Crystal & Theory & Remark & Hole barrier from the first layer into the second [eV] \\
\hline
junction between Al₀.₁₈₇₅Ga₀.₈₁₂₅As₀.₅₆₂₅Sb₀.₄₃₇₅ and Ga₀.₇₅In₀.₂₅As grown on InP(110) & ML-HSE06 + spin-orbit coupling & this method failed a lab check & 0.2 \\
junction between In₀.₁₈₇₅Ga₀.₈₁₂₅As₀.₀₆₂₅Sb₀.₉₃₇₅ and MgTe₀.₅S₀.₅ grown on GaSb(001) & ML-HSE06 + spin-orbit coupling & this method failed a lab check & 1.7 \\
junction between AlAs and In₀.₉₃₇₅Al₀.₀₆₂₅As₀.₃₁₂₅P₀.₆₈₇₅ grown on GaAs(110) & ML-HSE06 + spin-orbit coupling & this method failed a lab check & -0.5 \\
junction between In₀.₂₅Ga₀.₇₅As₀.₅P₀.₅ and GaAs grown on Ge(110) & ML-HSE06 + spin-orbit coupling & this method failed a lab check & -0.2 \\
junction between GaSb₀.₁₈₇₅As₀.₈₁₂₅ and Sn grown on GaAs(110) & ML-HSE06 + spin-orbit coupling & this method failed a lab check & -0.5 \\
junction between Ge₀.₅₆₂₅Si₀.₄₃₇₅ and Ge₀.₅Si₀.₅ grown on Sn(001) & ML-HSE06 + spin-orbit coupling & this method failed a lab check & 0.0 \\
junction between CdTe and CdSe₀.₁₂₅S₀.₈₇₅ grown on Zn₀.₁₂₅Cd₀.₈₇₅Se(001) & ML-HSE06 + spin-orbit coupling & this method failed a lab check & 1.4 \\
junction between CdSe₀.₆₈₇₅S₀.₃₁₂₅ and Al₀.₀₆₂₅Ga₀.₉₃₇₅As₀.₃₇₅Sb₀.₆₂₅ grown on InP(001) & ML-HSE06 + spin-orbit coupling & this method failed a lab check & -1.4 \\
junction between Ga₀.₉₃₇₅In₀.₀₆₂₅N and Ga₀.₈₇₅Al₀.₁₂₅N grown on GaN(0001) & ML-HSE06 + spin-orbit coupling & this method failed a lab check & 0.2 \\
junction between GaAs₀.₀₆₂₅P₀.₈₁₂₅Sb₀.₁₂₅ and AlSb₀.₂₅As₀.₇₅ grown on AlAs(001) & ML-HSE06 + spin-orbit coupling & this method failed a lab check & 0.1 \\
junction between Ga₀.₃₇₅Al₀.₆₂₅Sb and In₀.₅Al₀.₄₃₇₅Ga₀.₀₆₂₅As₀.₅Sb₀.₅ grown on In₀.₆₂₅Al₀.₃₇₅As(001) & ML-HSE06 + spin-orbit coupling & this method failed a lab check & 0.3 \\
junction between InSb and ZnTe grown on HgTe(110) & ML-HSE06 + spin-orbit coupling & this method failed a lab check & 0.6 \\
junction between In₀.₈₁₂₅Ga₀.₁₈₇₅As₀.₅P₀.₅ and In₀.₆₈₇₅Al₀.₀₆₂₅Ga₀.₂₅P grown on InP(001) & ML-HSE06 + spin-orbit coupling & this method failed a lab check & 0.2 \\
junction between GaSb and In₀.₃₁₂₅Al₀.₆₈₇₅As₀.₅P₀.₅ grown on AlAs₀.₂₅Sb₀.₇₅(001) & ML-HSE06 + spin-orbit coupling & this method failed a lab check & 0.9 \\
junction between Ge₀.₉₀₆₂₅Si₀.₀₉₃₇₅ and Mg₀.₇₅Cd₀.₂₅S grown on In₀.₁₈₇₅Al₀.₈₁₂₅As(110) & ML-HSE06 + spin-orbit coupling & this method failed a lab check & 2.5 \\
junction between Ge₀.₅Si₀.₅ and CdTe₀.₀₆₂₅S₀.₉₃₇₅ grown on Ge(110) & ML-HSE06 + spin-orbit coupling & this method failed a lab check & 1.2 \\
junction between In₀.₂₅Al₀.₁₂₅Ga₀.₆₂₅As and In₀.₈₇₅Al₀.₀₆₂₅Ga₀.₀₆₂₅As grown on InP(110) & ML-HSE06 + spin-orbit coupling & this method failed a lab check & -0.1 \\
junction between Ga₀.₅₆₂₅In₀.₄₃₇₅P and AlSb₀.₃₇₅As₀.₆₂₅ grown on GaAs(001) & ML-HSE06 + spin-orbit coupling & this method failed a lab check & -0.6 \\
In0.5Al0.375Ga0.125P/Hg0.125Cd0.875S0.9375Se0.0625 on GaAs(001) & ML-HSE06 + spin-orbit coupling & this method failed a lab check & 0.5 \\
Cd0.25Mg0.75Se/Hg0.25Mg0.75Se on Zn0.375Cd0.625Se(001) & ML-HSE06 + spin-orbit coupling & this method failed a lab check & -0.2 \\
junction between AlSb₀.₄₃₇₅As₀.₅₆₂₅ and GaSb₀.₈₇₅P₀.₁₂₅ grown on InP(110) & ML-HSE06 + spin-orbit coupling & this method failed a lab check & -0.9 \\
junction between InAs and InP₀.₈₁₂₅As₀.₁₈₇₅ grown on InP(001) & ML-HSE06 + spin-orbit coupling & this method failed a lab check & 0.5 \\
junction between CdTe₀.₂₅S₀.₇₅ and In₀.₅Al₀.₁₂₅Ga₀.₃₇₅Sb grown on GaSb(110) & ML-HSE06 + spin-orbit coupling & this method failed a lab check & -1.5 \\
In0.75Al0.125Ga0.125P/In0.25Al0.75P on InP(001) & ML-HSE06 + spin-orbit coupling & this method failed a lab check & 0.1 \\